These notes report only estimates from a machine-learned model of what the named methods would give, not calculations or measurements. Some random noise has been added.

For nickel monoaluminide (110) on Ta-ended CuAl2-type ditantalum boride (001) with C at an areal density of 7.5 nm^-2 where the two meet (remark: this method has passed no lab check, and failed one on pairs that react), the estimated r2SCAN+rVV10 work of separation after relaxation is 3.1 J m⁻².
Evaluating the binding energy (positive if they attract) (between neutral defects) for the complex formed by the scandium interstitial and a sulfur-on-silicon substitution (Sc(i)–S(Si)) in zinc blende SiGe (chemically ordered alloy) with estimated DFT-HSE06 gives 1.76 eV.
When the vacancy-centred TeV cluster in germanium after capturing an extra N atom between lattice sites (remark: all defects neutral) is treated with estimated DFT-HSE06, the interstitial-to-cluster binding energy is 3.0 eV.
Next is a vacancy on the P sublattice neighboring Li in an interstitial position in GaP (gallium phosphide), where estimated DFT-HSE06 puts the binding energy (positive if they attract) (between neutral defects) at 1.3 eV.
The estimated r2SCAN+rVV10 work of separation for lanthanum(111) on fluorite-type calcium fluoride (110) with 10.4 atoms of O per square nanometre between them (remark: this method failed a lab check: a work of adhesion's change between two substrates) is 1.20 J m⁻².
The short answer is that the estimated DFT-r2SCAN interface segregation energy (referenced to the dopant inside the semiconductor, negative if the best interface site attracts it) for interstitial Sc at the plane of contact between Sc5Si3 (Mn5Si3 type) and germanium(001) (remark: an idealized interface) is -2.5 eV.
At the estimated DFT-HSE06 level, the binding energy of the complex (neutral pair from neutral constituents, energy released on pairing) for the antimony-chromium pair (Sb_Ge–Cr_Ge) in diamond-cubic Ge (Fd-3m) is 1.31 eV.
The estimated DFT-r2SCAN data give the work of adhesion (energy per area to part the interface into relaxed surfaces, leaving the impurity where the energy is lower) for the silver(001)-on-scheelite-type hafnium germanate (001) interface carrying Mg impurities at 4.3e14 cm⁻² (remark: not checked against measurements) as 1.1 J m⁻².
The entry for an interstitial Mo atom at the interface between Hf3Ge2 (U3Si2 type) and silicon(001) (remark: an idealized interface) records the estimated DFT-r2SCAN minimum segregation energy (interface minus semiconductor interior, at the most favourable site) as -2.7 eV.
Checked the estimated DFT-r2SCAN segregation energy for S on a host lattice site sitting between the YGa2 film and the SiGe(001) surface (remark: an idealized interface) and got about -2.6 eV.
Our estimated DFT-r2SCAN estimate of the relaxed work of separation for gold(111)/C40-type tantalum disilicide (10-11) with Mn at 4.5 atoms per nm² between film and substrate (remark: not checked against measurements) is about 2.08 J m⁻².
With exchange and correlation described by estimated DFT-r2SCAN, the minimum segregation energy (interface minus semiconductor interior, at the most favourable site) for As occupying one Si site at the silicon(110) face beneath a layer of LaIr2 (remark: an idealized interface) is -0.8 eV.
